A fitted model's guesses for real and hypothetical materials.

compound; space group; system; functional; remark; IP [eV]
KPuP2S7(100) surface; P2_1/c, monoclinic; -; ML-r²SCAN+rVV10; -; 4.7
NaAlSnP2(001) surface; Pnma, orthorhombic; -; ML-r²SCAN+rVV10; -; 3.1
HfGe2O6(010) surface; P1, triclinic; -; ML-DFT (r2SCAN); -; 8.0
ZnNiTiO(PO4)2(001) surface; Pnma, orthorhombic; -; ML-r²SCAN+U; -; 7.2
Li2MgSe2(0001) surface; P-3m1, trigonal; -; ML-r²SCAN+rVV10; -; 4.4
CaTiAs2O6(0001) surface; P3m1, trigonal; -; ML-DFT (r2SCAN); -; 5.6
CaBeSi2P4; I-4; (100) surface; ML-r²SCAN+rVV10; -; 4.9
tetragonal spinel zinc orthotitanate(100) surface; -; -; ML-DFT (r2SCAN); -; 6.1
C14H9CuN6S(013) surface; Ama2, orthorhombic; -; ML-r²SCAN+rVV10; -; 4.7
gadolinium hafnate(001) surface; C2/m, monoclinic; -; ML-DFT (r2SCAN); -; 5.8
rubidium tetrahydroborate(001) surface; Pnma, orthorhombic; -; ML-DFT (r2SCAN); -; 7.1
lithium aluminum selenide(010) surface; Pna2_1, orthorhombic; -; ML-DFT (r2SCAN); -; 6.4
SrAl2GeO3N2(011) surface; P2_12_12_1, orthorhombic; -; ML-DFT (r2SCAN); -; 4.9
CaCO3; P3112; (11-21) surface; ML-DFT (r2SCAN); -; 6.1
ScMg3As3(11-20) surface; P6_3mc, hexagonal; -; ML-DFT (r2SCAN); -; 4.6
BeBr2O6(100) surface; P4_32_12, tetragonal; -; ML-DFT (r2SCAN); -; 8.1
Ca2TbInGa2O8; P21/m; (100) surface; ML-DFT (r2SCAN); 4f levels left out; 6.2
SrZn3Se4(100) surface; P-43m, cubic; -; ML-r²SCAN+rVV10; -; 5.4
Si6Sn2Ge3PbO24; P1; (-112) surface; ML-DFT (r2SCAN); -; 7.6
cadmium(II) sulfide(101) surface; P4_2/mmc, tetragonal; -; ML-DFT (r2SCAN); -; 6.2
Bi2O3; P31; (10-10) surface; ML-DFT (r2SCAN); -; 5.4
TlSrTaS4(100) surface; P2_1/m, monoclinic; -; ML-r²SCAN+rVV10; -; 5.9
Zn3Be2O5(30-1) surface; C2, monoclinic; -; ML-DFT (r2SCAN); -; 6.3
SrCuPrSbO6; P-1; (2-11) surface; ML-DFT (r2SCAN); 4f levels left out; 5.6